Approximate values: calculated results with some random noise added.

For reference, the approximate r²SCAN (VASP, relaxed) segregation energy from the bulk for As for Si in the film (site 6, with 2 Ti, 2 Ge and 1 Si as neighbours) at a contact of amorphous Ti0.50(Si,Ge)0.50 on Si0.5Ge0.5, wide sample 6 is -1.2 eV.
Approximate HSE06 + SOC puts the segregation energy from the bulk for Si<sub>0.5</sub>Ge<sub>0.5</sub> contacted by amorphous Ti<sub>0.62</sub>(Si,Ge)0.38 (sample 1) with B in place of Ge at site 3 of plane 2 (neighboring atoms: 2 Ge, 2 Si) at about 0.27 eV.
Approximate HSE06 + SOC puts the segregation energy from the bulk for the amorphous Ti<sub>0.50</sub>(Si,Ge)0.50 contact to Si<sub>0.5</sub>Ge<sub>0.5</sub> with Si replaced by S at film site 7 (neighbouring atoms 7 Ti, 2 Ge and 1 Si, wide sample 3) at about -2.9 eV.
If you need the segregation energy from the bulk for Sn for Si in plane 1 (site 2, with 1 Ti, 2 Ge and 2 Si as neighbours) at a contact of amorphous Ti0.33(Si,Ge)0.67 on Si0.5Ge0.5, sample 2, approximate HSE06 + SOC gives -0.08 eV.
For the Si/amorphous Ti<sub>0.50</sub>Si<sub>0.50</sub> interface (sample 23) with Se in place of Si at site 4 of layer 2 (neighboring atoms: 2 Ti and 3 Si), the segregation energy from the bulk expected from approximate r²SCAN (VASP, relaxed) is -1.97 eV.
Estimated segregation energy from the bulk for interstitial B in an amorphous Co<sub>0.50</sub>Si<sub>0.50</sub> contact film on Si (site 1, coordinated to 2 Co, sample 4) (approximate r²SCAN (VASP, relaxed)): about 0.33 eV.
Within approximate r²SCAN (VASP, relaxed), the segregation energy from the bulk for As for Si in plane 5 (site 1, with 4 Si as neighbours) at a contact of amorphous Ti0.50Si0.50 on Si, sample 23 comes to about -0.4 eV.
For tin incorporated in the film on the silicon site surrounded by 8 titanium and 1 silicon atoms (site 11) in sample 19 of silicon contacted with amorphous Ti<sub>0.50</sub>Si<sub>0.50</sub>, the segregation energy from the bulk expected from approximate r²SCAN (VASP, relaxed, spin orbit: False) is about 0.5 eV.
Next is boron incorporated in the film on the silicon site surrounded by 4 titanium and 4 silicon atoms (site 2) in sample 3 of silicon contacted with amorphous Ti<sub>0.50</sub>Si<sub>0.50</sub>, where approximate r²SCAN (VASP, relaxed) puts the segregation energy from the bulk at -0.09 eV.
The approximate HSE06 (VASP, unrelaxed, k points: 2) prediction for the segregation energy from the bulk of the sulfur atom replacing silicon at film site 1, with 2 titanium and 2 silicon neighbours, in wide sample 9 of an amorphous Ti<sub>0.50</sub>Si<sub>0.50</sub> contact to silicon is -1.96 eV.
Here the segregation energy from the bulk for substitutional Ga on Si site 4 of plane 3, with 4 Si nearest neighbors, in sample 2 of an amorphous Ti<sub>0.33</sub>Si<sub>0.67</sub> contact to Si is given by approximate HSE06 + SOC as -0.95 eV.
We consider the gallium interstitial at site 2 (1 Ti and 5 Ge neighbours) in an amorphous Ti<sub>0.50</sub>Ge<sub>0.50</sub> contact layer on germanium (sample 1), for which the approximate r²SCAN (VASP, unrelaxed, k points: 4) segregation energy from the bulk is about 1.50 eV.
With the approximate r²SCAN (VASP, relaxed) functional, the segregation energy from the bulk for sulfur incorporated in the film on the silicon site surrounded by 2 titanium and 3 silicon atoms (site 3) in sample 18 of silicon contacted with amorphous Ti<sub>0.50</sub>Si<sub>0.50</sub> works out to about -2.13 eV.
